Estimated by a model fitted to DFT

Compound	Case	Method	Binding energy for N_O^- + N_i^+ ⇌ (N_O-N_i)^0 (energy cost of separating the pair) [eV]
baddeleyite-type hafnium(IV) oxide	N_O-N_i associate	estimated HSE06 hybrid DFT	1.54